# Properties predicted by machine learning for possibly hypothetical materials (not simulated directly)

We ran ML-G0W0 with spin-orbit coupling on Cd₂AlMg₃P₇ in Pnma and found that its estimated energy band gap is 1.9 eV.

When Ir₂MgCa₄ICl in I4/mcm is calculated with ML-HSE06, the estimated energy band gap is 0.0 eV.

We ran ML-HSE06 on ScLi₂Ge₂ in I4/mmm and found that its estimated energy band gap is 0.0 eV.

When magnesium indium sulfide in R-3m is calculated with ML-HSE06, the estimated energy band gap is 2.0 eV.

When lithium hexafluorotitanate in Pm-3 is calculated with ML-HSE06, the estimated energy band gap is 7.0 eV.

When Ta₂Si₃Te₂RhSe₇ in P6₃/mmc is calculated with ML-HSE06, the estimated energy band gap is 0.0 eV.

When CsScHgSe3 in Cmcm is calculated with ML-HSE06, the estimated energy band gap is 2.2 eV.

When Cu₂AgAsS₄ in I-4 is calculated with ML-HSEsol, the estimated energy band gap is 1.1 eV.

We ran ML-HSE06 on Ac2Hf12Ir3RhO15 in C2 and found that its estimated energy band gap is 0.8 eV.

We ran ML-HSE06 on BeMgGeS₄ in P-42m and found that its estimated energy band gap is 3.0 eV.

We ran ML-PBE0 on BiCd₁₆Si₇O₃₁F in Cm and found that its estimated energy band gap is 3.5 eV.

We ran ML-HSE06 on SnAg₂Cl₄ in Fmm2 and found that its estimated energy band gap is 3.0 eV.